1. monolayer h-BN on TiSe2: ML-r2SCAN+rVV10 with HSE06 band edges (remark: this method failed a lab check) electron injection barrier 4.0 eV
2. Sc2S3(001)/AlP(100) interface: ML-r2SCAN+rVV10 with HSE06 band edges valence band discontinuity ΔE_v (positive if higher in Sc2S3) -0.5 eV